Surrogate-model predictions (not first-principles results).

[ML-r2SCAN+rVV10 with HSE06 band edges] zirconium (0001) on a magnesium fluoride (101) (rutile type) substrate: electron injection barrier = 2.49 eV
[ML-r2SCAN with HSE06 band edges] Na3Mn2ClF6 (#167), Na vacancy (VNa), under the most favorable growth conditions for the defect (remark: further charges may be stable): formation energy (EF = Eg/2) = -0.32 eV
[ML-DFT-HSE06] LiNiNbO4 (P4322): high-frequency dielectric constant ε∞ = 4.04
[ML-DFT-HSE06] ZrTaSi3S (#63): estimated electronic band gap = 0.00 eV